Rough figures, taken from calculations and perturbed at random.

With exchange and correlation described by approximate r²SCAN+rVV10 with HSE06 band edges, the barrier height for holes going from InS to Cu₂SiSe₃ for the Pnnm InS(100)/Cc Cu₂SiSe₃(010) heterointerface is about -1.81 eV.
For Brᵢ diffusion in rutile SnO₂ (+1 charge state), approximate HSE06 gives the energy barrier for migration along [0 0 1] as 0.76 eV.
For BaTiO3/AgNb0.25Sb0.75O3 on SrTiO3(001) (remark: this method failed a lab check: barrier for electrons), we find the approximate dielectric-dependent hybrid+SOC barrier height for electrons going from BaTiO₃ to AgNb₀.₂₅Sb₀.₇₅O₃ to be -0.9 eV.
Result for Sn replacing Al, Ga or In at the interface of In₀.₅Al₀.₅P grown on (001) In₀.₅Ga₀.₅P (areal density 1.55 × 10¹⁴ cm⁻²), approximate HSE06 level, interface segregation energy with respect to a bulk-like site in In₀.₅Al₀.₅P: 0.0 eV.
In the case of 1L-α-In₂Se₃ (tetrahedral In down) contacted by Ru(101̄1) (remark: the sheet didn't stay whole), the unrelaxed work of adhesion from approximate r²SCAN+rVV10 is 3.5 J/m².
For Pnma YF3(010) on F-43m AlSb(110), approximate r²SCAN+rVV10 with HSE06 band edges gives the barrier height for holes going from YF₃ to AlSb as about -7.1 eV.
In the approximate HSE06 description of the B_{Ge}–S_{Ge} complex in diamond-cubic Ge, the association energy (neutral pair from neutral constituents, energy cost of separating the pair) is 0.84 eV.
Modelling Cl as an interstitial at the interface of Ge on Si0.25Ge0.75(001) (1.59×10¹⁴ per cm²) (remark: another sort of site lies lower; the alloy is an ordered stand-in) with approximate HSE06, one finds that the energy of segregation from the germanium interior to the interface is about -0.19 eV.
Q: What is the approximate r2SCAN upper limit on E_mig for 3D diffusion for Crᵢ diffusion in θ-Al₂O₃ (+3 charge state, unpaired electrons: 3) (remark: r2SCAN's barrier changed by +0.47 eV from the smaller supercell to the larger, so it may not be converged in the cell's size; In r2SCAN a form with the displaced host atom further from the guest, or the host further rearranged, lies up to 0.2 eV below the lowest compact form)? A: 2.42 eV.
Within approximate r2SCAN, the unrelaxed W_sep for crystalline ReTi/ZrO₂ (remark: a learned potential made the glass) comes to 4.4 J/m².
We consider Na on Sr's site next to Na on Sr's site in tetragonal SrTiO3 (I4/mcm) (remark: sensitive to the host's soft mode; the perfect host can distort, which the reference lacks; the host may rearrange around Na_Sr–Na_Sr(0)), for which the approximate HSE06 (0/-2) defect level below the bottom of the conduction band is 2.34 eV.
In approximate HSE06, the association energy (Fermi energy at the valence band edge, energy cost of separating the pair) associated with C on Si's site next to interstitial Ni in diamond cubic Si (Fd-3m) is 0.5 eV.
Modelling the Vac_{As}–Hᵢ complex in zinc-blende AlAs (F4̄3m, No. 216) with approximate HSE06, one finds that the metastable (+2/+1) defect level below the bottom of the conduction band is 1.04 eV.
Result for the C_{N}–Zr_{Al} complex in wurtzite AlN, approximate PBE0 level, (0/-1) defect level above the top of the valence band: about 5.7 eV.
Property: association energy (neutral pair from neutral constituents, energy cost of separating the pair); system: the F_{O}–P_{Si} complex in tetragonal ZrSiO₄ (I4₁/amd, No. 141); approximate HSE06 value: about 2.70 eV.
Approximate HSE06 metastable (-1/-2) defect level below the bottom of the conduction band for the Ga_{Hf}–Sr_{Hf} complex in monoclinic ordered Hf₀.₅Zr₀.₅O₂ (Pc, No. 7, ordered alloy) (remark: the host may rearrange around Ga_Hf–Sr_Hf(-1)): about 2.91 eV.
